Estimated by a model fitted to DFT

Li(100) grown on NbIr(101)
functional: ML-r2SCAN+rVV10
work of separation: 2.04 J/m²

P21212 As2SO6(001) on P63/mmc BaAgP(10-12)
functional: ML-r2SCAN+rVV10
work of separation: 0.8 J/m²

CuAu₃(110) grown on CdCl₂(0001)
functional: ML-r2SCAN+rVV10
remark: this method failed a lab check: work of separation
work of separation: 0.39 J/m²

I41md TaP(101) on Pm-3m YPd3(111)
functional: ML-r2SCAN+rVV10
work of separation: 2.96 J/m²

1T'-MoTe₂(001) grown on TiPtSn(110)
functional: ML-r2SCAN+rVV10
remark: this method failed a lab check: work of separation
work of separation: 1.16 J/m²

BaNbO₃(110) grown on TaTe₂(201̄)
functional: ML-r2SCAN+rVV10
work of separation: 0.81 J/m²

scheelite-structured PbWO₄(101) with a Li(110) overlayer
functional: ML-r2SCAN+rVV10
remark: this method failed a lab check: a work of adhesion's change between two substrates
work of separation: 1.25 J/m²

Cmcm TaB(010) on F-43m BN(110)
functional: ML-r2SCAN+rVV10
remark: this method failed a lab check: work of separation
work of separation: 2.9 J/m²

rhombohedral MoS₂(0001) grown on CaAgAs(101̄0)
functional: ML-r2SCAN+rVV10
work of separation: 0.65 J/m²

PtSi(011) grown on RbAgO(110)
functional: ML-r2SCAN+rVV10
remark: this method failed a lab check: work of separation
work of separation: 0.66 J/m²

Ti₃AlN(100) grown on Ge(100)
functional: ML-r2SCAN+rVV10
remark: this method failed a lab check: work of separation
work of separation: 3.35 J/m²

zircon-structured ZrSiO₄(101) with an Y(0001) overlayer
functional: ML-r2SCAN+rVV10
remark: this method failed a lab check: a work of adhesion's change between two substrates
work of separation: 2.2 J/m²

Ca(111) on MoO2(−101) (tugarinovite structure)
functional: ML-r2SCAN+rVV10
remark: this method has passed no lab check, and failed one on pairs that react
work of separation: 3.02 J/m²

RbHoS₂(101̄4) grown on MgCl₂(0001)
functional: ML-r2SCAN+rVV10
work of separation: 0.22 J/m²

CoPt(101) grown on ScTe(101̄0)
functional: ML-r2SCAN+rVV10
work of separation: 1.64 J/m²

ZrNi₃(0001) grown on LiO(0001)
functional: ML-r2SCAN+rVV10
remark: this method failed a lab check: work of separation
work of separation: 1.41 J/m²

Y₂C₃(100) grown on V(100)
functional: ML-r2SCAN+rVV10
work of separation: 3.11 J/m²

I4/mmm In(001) on P-31m Li2ZrF6(10-10)
functional: ML-r2SCAN+rVV10
remark: this method failed a lab check: work of separation
work of separation: 0.2 J/m²

CeO₂(111) grown on AgCl(100)
functional: ML-r2SCAN+rVV10
work of separation: 0.58 J/m²

CuSe₂(010) grown on Gd₂BiO₂(101)
functional: ML-r2SCAN+rVV10
work of separation: 1.26 J/m²

PdCoO₂(011̄5) grown on Pd(100)
functional: ML-r2SCAN+rVV10
work of separation: 2.82 J/m²

KZnF₃(100) grown on UO₃(100)
functional: ML-r2SCAN+rVV10
work of separation: 0.99 J/m²

Cu₆Sn₅(100) grown on YPt₃(110)
functional: ML-r2SCAN+rVV10
work of separation: 3.26 J/m²

LaNi₂(110) grown on ZrW₂(110)
functional: ML-r2SCAN+rVV10
work of separation: 4.53 J/m²